Estimated by a model fitted to DFT

trigonal HfS₂(0001) covered by hexagonal Cd(0001) by estimated r2SCAN+rVV10 (remark: this method failed a lab check: work of separation) → work of separation 0.5 J/m²
rhombohedral RbDyO₂(0001) covered by 4H SiC(0001)B by estimated r2SCAN+rVV10 → work of separation 0.7 J/m²
I4/mcm Ta5Ge3(110) on Fm-3m K2Te(110) by estimated r2SCAN+rVV10 (remark: this method failed a lab check: work of separation) → work of separation 1 J/m²
orthorhombic SrHfO₃(101) covered by tetragonal Ga₂AsP(001) [zincblende (100)] by estimated r2SCAN+rVV10 → work of separation 1.5 J/m²
enargite-type Cu₃PSe₄(010) covered by hexagonal CuS(0001) by estimated r2SCAN+rVV10 (remark: this method failed a lab check: work of separation) → work of separation 0.8 J/m²
rhombohedral MgPSe₃(0001) covered by tetragonal CdZnTe₂(100) [zincblende (110)] by estimated r2SCAN+rVV10 → work of separation 0.2 J/m²
rhombohedral RbLuSe₂(101̄4) covered by cubic SrPd₂(111) by estimated r2SCAN+rVV10 (remark: this method failed a lab check: work of separation) → work of separation 0.9 J/m²
tetragonal TaP(001) covered by α-V₃S(110) by estimated r2SCAN+rVV10 → work of separation 4 J/m²
P63/mmc Hf(10-10) on I4/mmm ZrH2(112) by estimated r2SCAN+rVV10 → work of separation 3.7 J/m²
tetragonal Ba₂CaWO₆(101) covered by orthorhombic TcP₃(100) by estimated r2SCAN+rVV10 → work of separation 0.6 J/m²
AlB2-type ThNi₂(101̄0) covered by cubic SrPd₂(100) by estimated r2SCAN+rVV10 → work of separation 3.4 J/m²
orthorhombic P(010) covered by tetragonal CuAu(101) by estimated r2SCAN+rVV10 (remark: this method failed a lab check: work of separation) → work of separation 1.1 J/m²